About these data: all values are estimated by a machine-learned model of the named method and are neither calculated nor measured. Some random noise has been added.

This section concerns the 1NN complex of the Ni interstitial with Mg occupying one Si site in SiGe, ordered as zinc blende (the real alloy is random), whose pair binding energy (neutral charge states, negative if unbound) in ML-HSE06 is about 1.3 eV.
The ML-HSE06 number for the incremental interstitial binding energy of a complex of one vacancy and two Zn on adjoining lattice sites in germanium with the Fe_i defect attached (remark: all defects neutral) is 2.0 eV.
Result for the vacancy-centred In3GeV cluster in Si (Fd-3m), ML-HSE06 level, full dissociation energy (cost of separating the cluster into a vacancy and individual dopants, all neutral): 5.6 eV.
At the ML-HSE06 level, the trapping energy (energy released when the neutral cluster binds one more neutral interstitial) for a vacant site bordered by two Sb in substitutional positions in Si (Fd-3m) with one Cu atom in an interstitial position attached is 3.1 eV.
The predicted binding energy (separated minus paired, all defects neutral) for an interstitial Ru atom immediately neighbouring Cu substituting for Si in SiGe, ordered as zinc blende (the real alloy is random), using ML-HSE06, is 1.7 eV.
Within the ML-HSE06 approximation, the pair stabilization energy (energy saved by combining two neutral defects into a neutral complex) for germanium containing the Nb_i defect and vanadium substituting for Ge as nearest neighbours takes the value 2.29 eV.
The predicted pair dissociation energy (energy needed to split the neutral pair into isolated neutral defects) for one Zn atom in an interstitial position as a nearest neighbour of F at an interstitial site in silicon, using ML-HSE06, is 1.10 eV.
Next is a single Ba atom replacing Si and Ni at an interstitial site on neighbouring sites in silicon, where ML-HSE06 puts the association energy (energy released on pairing, with all species neutral) at 2.11 eV.
At the ML-HSE06 level, the interstitial detachment energy (cost of moving the added interstitial far from the cluster, all species neutral) for a vacant site bordered by two S in substitutional positions in silicon after capturing an interstitial Ti atom is 2.2 eV.
When a vacancy with two S on neighbouring lattice sites in germanium after capturing the O_i defect is treated with ML-HSE06, the interstitial detachment energy (cost of moving the added interstitial far from the cluster, all species neutral) is 1.7 eV.
When SiGe with interstitial B sitting right next to interstitial Fe is treated with ML-HSE06, the pair binding energy (neutral charge states, negative if unbound) is about 2.3 eV.
This section concerns a vacant site bordered by three P and one As in substitutional positions in Si, whose vacancy-dopant cluster binding energy (amount by which the neutral cluster lies below all its isolated neutral parts) in ML-HSE06 is about 6.9 eV.
ML-HSE06 predicts the association energy (energy released on pairing, with all species neutral) for a defect pair in SiGe, ordered as zinc blende (the real alloy is random) with a single Be atom replacing Ge next to an interstitial C atom to be about 2.4 eV.
ML-HSE06 defect-defect binding energy for the nearest-neighbour pair of one Sb atom in place of a host Si atom and Nb at a site normally held by Ge in SiGe, ordered as zinc blende (the real alloy is random) (remark: all defects neutral): 1.40 eV.
Checked the ML-HSE06 neutral-pair binding energy for the nearest-neighbour pair of a single vanadium atom replacing Ge and the Mg_Ge substitutional defect in SiGe, ordered as zinc blende (the real alloy is random) and got 1.62 eV.
Checked the ML-HSE06 binding energy of the added interstitial for interstitial Ni attached to a vacant site bordered by three N in substitutional positions in germanium (remark: all defects neutral) and got 1.0 eV.
For an interstitial Nb atom held at the vacancy-dopant cluster Al3V in germanium, the trap binding energy (last interstitial only, all species neutral, positive if trapped) at the ML-HSE06 level of theory is about 2.2 eV.
For a vacancy decorated with one Sn and one Si on adjacent substitutional sites in Ge (Fd-3m), we find the ML-HSE06 total neutral-cluster binding energy to be 1.0 eV.
